About these data: all values are estimated by a machine-learned model of the named method and are neither calculated nor measured. Some random noise has been added.

System: interstitial Na directly beside substitutional As on the Ge site in germanium; functional: surrogate HSE06; neutral binding energy (referenced to the two isolated neutral defects, positive if pairing is favoured): about 0.4 eV.
Checked the surrogate HSE06 binding energy (energy released when two neutral defects form a neutral pair) for a pair of adjacent defects in SiGe (F-43m) comprising Pd on the Ge sublattice and the Pt interstitial and got about 1.5 eV.
Entry for the nearest-neighbour pair of one Fe atom in place of a host Ge atom and a substitutional Te atom in germanium: surrogate HSE06 neutral complex binding energy = 2.0 eV.
If you need the pair dissociation energy (energy needed to split the neutral pair into isolated neutral defects) for a complex of Sb occupying one Ge site and a substitutional Cl atom at nearest-neighbour separation in Ge (Fd-3m), surrogate HSE06 gives about 0.9 eV.
The surrogate HSE06 prediction for the neutral-pair binding energy of the Mo interstitial adjacent to an interstitial Mo atom in Si (Fd-3m) is about 1.5 eV.
[surrogate HSE06] The defect-defect binding energy for the first-neighbour pair formed by a single W interstitial and one vanadium atom in an interstitial position in Si (Fd-3m) (remark: all defects neutral) is 0.97 eV.
In the surrogate HSE06 description of one Fe atom in an interstitial position attached to a vacant site bordered by three As in substitutional positions in Ge (Fd-3m), the sequential binding energy (energy with which the preformed neutral cluster holds one further neutral interstitial) is about 3.5 eV.
Question: For substitutional Zr on the Ge site and one Al atom in an interstitial position on neighbouring sites in SiGe, ordered as zinc blende (the real alloy is random), what is the pair binding energy (energy of the isolated neutral defects minus that of the neutral pair) in surrogate HSE06? Answer: 3.46 eV.
The surrogate HSE06 data give the pair binding energy (neutral charge states, negative if unbound) for the H-on-Si substitution immediately neighbouring an interstitial F atom in SiGe, ordered as zinc blende (the real alloy is random) as 1.7 eV.
For the first-neighbour pair formed by interstitial Cu and Ni substituting for Si in silicon, surrogate HSE06 gives the binding energy (energy released when two neutral defects form a neutral pair) as about 2.1 eV.
In the surrogate HSE06 description of a vacant site bordered by two B in substitutional positions in silicon with a single Cu interstitial attached (remark: all defects neutral), the interstitial-to-cluster binding energy is 3.4 eV.
Within surrogate HSE06, the binding energy (separated minus paired, all defects neutral) for Ge with Zn on a host lattice site sitting right next to substitutional Ta comes to 1.2 eV.
